ML-r2SCAN+U predicts that Ca2CoO4Cl (Pbcm, no. 57) has a predicted derivative of the band gap with respect to ln V of 0.20 eV.
ML-r2SCAN meta-GGA predicts that VNi2As3 (Pmc2_1, no. 26) has a real dielectric function ε_1(633 nm) of 3.8.
ML-r2SCAN shifted to the HSE06 gap predicts that BaNiF4 (Cmc2_1, no. 36) has a predicted absorption edge offset above E_g of 0.087 eV.
ML-r2SCAN+SOC gives Ca4TlI5 (C2/m, no. 12) a conduction-band spin splitting of 0.0 meV.
ML-r2SCAN meta-GGA gives Hf2NiMo6Pd5W26 (P4mm, no. 99) a θ_Debye of 372 K.
ML-r2SCAN+rVV10 predicts that K2RuCl5F (Cc, no. 9) has a predicted direct band gap of 0.69 eV.
ML-r2SCAN+rVV10 predicts that rhodium (001) bonded to B-terminated zirconium diboride (0001) (aluminium diboride type) (remark: this method failed a lab check) has a contact angle θ of 29 degrees.
ML-r2SCAN+SOC predicts that ordered SiTe0.25Se1.75 (P2, no. 3) has a bandgap (r2SCAN, SOC included) of 2.23 eV.
ML-r2SCAN shifted to the HSE06 gap gives YCrFeO6 (P-31c, no. 163) a direct-transition absorption onset at α = 10 × 10⁴ cm⁻¹ of 2.17 eV.
ML-r2SCAN+rVV10 predicts that Cs3PbSb2 (Ibam) has a reflectivity for light of wavelength 550 nm of 31.8 %.
ML-r2SCAN meta-GGA gives KRb2NiO2 (Ibam) a splitting between the top valence band and the next same-spin band of 0.035 eV.
ML-r2SCAN meta-GGA predicts that RaSr3O4 (Cmmm, no. 65) (temp. 300 K) has a lattice thermal conductivity of 2.98 W m⁻¹ K⁻¹.
ML-r2SCAN+rVV10 and r2SCAN predicts that W3Se2S4 (C2/m) has a polaronic binding energy of a hole of 0.44 meV.
ML-r2SCAN+rVV10 gives Ca2BaPbBi2 (Pmc2_1, no. 26) an electron m* (∥ c) of 0.64 m0.
ML-r2SCAN meta-GGA gives KBa4(BO3)3 (P2/c, no. 13) a cohesive energy of 6.07 eV/atom.
ML-r2SCAN meta-GGA predicts that Ga3Al5O12 (Ia-3d) has a hydrostatic pressure coefficient of the energy gap of 46 meV/GPa.